Surrogate-model predictions

surrogate r2SCAN+rVV10 run on NdScO3(100) (Pnma) with a PtP2(110) (Pa-3) overlayer finished: ideal work of separation = 1.45 J/m2
surrogate r2SCAN+rVV10 run on P-6m2 ZrTe(10-11) on Fm-3m ThN(111) finished: ideal work of separation = 2.24 J/m2
surrogate r2SCAN+rVV10 run on RbHoO2(10-11) (R-3m) with a TlInTe2(110) (I4/mcm) overlayer finished: ideal work of separation = 0.76 J/m2
surrogate r2SCAN+rVV10 run on MoC(10-10) (P-6m2) with a PdSi(011) (Pnma) overlayer finished: ideal work of separation = 2.59 J/m2
surrogate r2SCAN+rVV10 run on P-421m AgYTe2(001) on Fm-3m CdO(100) finished: ideal work of separation = 0.91 J/m2
surrogate r2SCAN+rVV10 run on W5Si3(101) (I4/mcm) with a PrCd(111) (Pm-3m) overlayer finished: ideal work of separation = 3.19 J/m2
surrogate r2SCAN+rVV10 run on I4/mmm TiH2(112) on Fm-3m ZrN(100) finished: ideal work of separation = 1.84 J/m2
surrogate r2SCAN+rVV10 run on CuI(110) (F-43m) with a Cr2O3(01-12) (R-3c) overlayer finished: ideal work of separation = 0.45 J/m2
surrogate r2SCAN+rVV10 run on ZnGa2Te4(100) (I-4) with an AgAlO2(10-10) (P63/mmc) overlayer finished: ideal work of separation = 0.54 J/m2
surrogate r2SCAN+rVV10 run on MgIn2S4(100) (Fd-3m) with an YZn(100) (Pm-3m) overlayer (remark: this method failed a lab check: work of separation) finished: ideal work of separation = 2.89 J/m2
surrogate r2SCAN+rVV10 run on InAs(110) (F-43m) with a SrSi6N8(100) (Imm2) overlayer finished: ideal work of separation = 1 J/m2
surrogate r2SCAN+rVV10 run on Nb3Sn(100) (Pm-3n) with a ZrB12(100) (Fm-3m) overlayer finished: ideal work of separation = 5.01 J/m2